Estimated by a model fitted to DFT

Calculations on I4/mcm W5Si3(110) on Fd-3m ScNi2(111) with ML-r²SCAN+rVV10 yield a W_sep of 4.59 J m-2. With ML-r²SCAN+rVV10, we obtain for Pnma SrRuO3(010) on Pm-3m HoHg(100) a W_sep of 5.08 J m-2. With ML-r²SCAN+rVV10, we obtain for WN (0001) on top of Ba₂ZrO₄ (001) (remark: this method failed a lab check: work of separation) a W_sep of 1.26 J m-2. With ML-r²SCAN+rVV10, we obtain for CaHI (001) on top of Cu₂HgGeS₄ (001) a W_sep of 0.31 J m-2. With ML-r²SCAN+rVV10, we obtain for HgCdTe₂ (100) [zincblende (110)] on top of RuAl₂ (111) a W_sep of 1.43 J m-2. Calculations on LaSb (100) on top of Hf₃AlN (001) with ML-r²SCAN+rVV10 yield a W_sep of 1.67 J m-2. Calculations on Hf₅Ge₃ (101̄0) on top of ZnAl₂O₄ (110) with ML-r²SCAN+rVV10 (remark: this method failed a lab check: work of separation) yield a W_sep of 2.55 J m-2. With ML-r²SCAN+rVV10, we obtain for PtTe (0001) on top of Au (110) a W_sep of 1.27 J m-2. With ML-r²SCAN+rVV10, we obtain for Ba₄As₂O (001) on top of CdO (100) a W_sep of 0.91 J m-2. Calculations on P-31c Ti3O(10-10) on Im-3m Nb(110) with ML-r²SCAN+rVV10 yield a W_sep of 3.7 J m-2. Calculations on LuS (100) on top of cubic BN (110) with ML-r²SCAN+rVV10 (remark: this method failed a lab check: work of separation) yield a W_sep of 1.62 J m-2. Calculations on TiGa₃ (112) on top of HfGe₂ (010) with ML-r²SCAN+rVV10 yield a W_sep of 2.8 J m-2. Calculations on TiSi₂ (021) (Cmcm) on top of TaAs (001) with ML-r²SCAN+rVV10 yield a W_sep of 4.13 J m-2. With ML-r²SCAN+rVV10, we obtain for Nb₃Te (111) on top of Re (0001) a W_sep of 4.14 J m-2. With ML-r²SCAN+rVV10, we obtain for SrTiO₃ (110) on top of GdScO₃ (100) a W_sep of 2.97 J m-2. Calculations on P6/mmm ZrB2(11-20) on R-3m B13C2(01-15) with ML-r²SCAN+rVV10 yield a W_sep of 3.74 J m-2. With ML-r²SCAN+rVV10, we obtain for trigonal La₂O₃ (0001) on top of Tb₂O₂Te (101) a W_sep of 1.04 J m-2. Calculations on Rh (111)/HfSi (210) with ML-r²SCAN+rVV10 (remark: this method has passed no lab check, and failed one on pairs that react) yield a W_sep of 4.6 J m-2. With ML-r²SCAN+rVV10, we obtain for HfSi (001) on top of NiTe₂ (0001) a W_sep of 1.55 J m-2. Calculations on KBr (110) on top of CaZrO₃ (001) with ML-r²SCAN+rVV10 yield a W_sep of 0.5 J m-2. Calculations on Ga (111) on top of V₂AlC (101̄0) with ML-r²SCAN+rVV10 yield a W_sep of 2.16 J m-2. Calculations on LiZn (111) on top of monoclinic HfZrO₄ (001) [ferroelectric hafnia (100)] with ML-r²SCAN+rVV10 (remark: this method failed a lab check: work of separation) yield a W_sep of 1.24 J m-2. Calculations on NdZn (110) on top of Ba₂ZnSb₂ (110) with ML-r²SCAN+rVV10 (remark: this method failed a lab check: work of separation) yield a W_sep of 0.92 J m-2. Calculations on Os (0001) on top of Pd₇Se₄ (010) with ML-r²SCAN+rVV10 yield a W_sep of 3.03 J m-2.